Rough figures, taken from calculations and perturbed at random.

Note on a Ca-on-Y substitution (Ca_Y) in C-type yttrium oxide: transition level above valence band (0/-1) with approximate HSE is about 0.42 eV.
According to approximate dielectric-dependent hybrid with spin–orbit coupling, the electron barrier from the first layer into the second for the β-Al₀.₇₅In₀.₂₅GaO₃–β-Al₁.₅In₀.₂₅Ga₀.₂₅O₃ heterointerface, (010) orientation, at the in-plane lattice constant of β-Ga₂O₃ equals about 0.70 eV.
At the approximate HSE level, the metastable transition level below conduction band (-3/-4) for Mg on Hf's site next to Ta on Hf's site in HfZrO4 (Pc, an ordered alloy) is -0.01 eV.
Note that the approximate r2SCAN+rVV10 with HSE06 band edges valence offset (film less substrate) for rhombohedral La₂GeI₂(0001) covered by tetragonal PdSe(100) is about -0.7 eV.
With the approximate r2SCAN+rVV10 functional, the unrelaxed work of separation for single-layer PbI₂/Ir(110) (remark: the sheet didn't stay whole) works out to 1.29 J/m².
The approximate r²SCAN metastable transition level above valence band (+2/+1) for a defect pair of a Cl-on-O substitution and a C-on-O substitution (Cl_O–C_O) in monoclinic zirconia (remark: a level of C_O–Cl_O may be missing) is 1.82 eV.
